Values estimated by a neural network for known or invented materials (not first-principles results):

| crystal | method | remark | formation energy [eV/atom] |
|---|---|---|---|
| glassy (Si0.75Te0.25)O2 | ML-r²SCAN+rVV10 | a learned potential made the glass | -2.48 |